Estimates, from a fitted model

For each compound: ML-estimated bulk modulus [GPa]; ML-estimated highest optical phonon frequency [cm⁻¹]; ML-estimated fusion temperature [K]; ML-estimated rigidity modulus [GPa]; ML-estimated formation enthalpy [eV per atom]
Fe2.556Mn0.284O4 is 190 670 1700 66 -1.73
Na0.2K3.8Be3O5 is 52 1000 1300 22.3 -2.32
Mg3CaSi4O12 is 120 1100 1600 70 -3.27
Al4Y2O9 is 190 870 2200 110 -3.65
Pb2KBr5 is 16 150 710 8.1 -1.23
Mg0.99Ba0.01CO3 is 110 1500 1300 64 -2.32
P6_3mc Mo2Ag3LiO8 is 67 910 960 15.2 -1.47
RuSnNb is 170 250 1700 62 -0.30
SnAsS4 is 16 410 820 11.3 -0.29
Fe4EuRbP4 is 62 440 1500 47.7 -0.72
P6_3/mmc Zr0.9O0.1As is 120 320 2100 65 -1.32
Mn3O10S3 is 64 1100 1100 32.4 -1.77
In2B2WO9 is 120 1400 1400 53 -2.25
GdO3Pt is 180 640 1900 65 -2.25
VLa is 49 200 1200 17.6 0.11
CrNi3(BO3)4 is 140 1400 1300 69 -2.05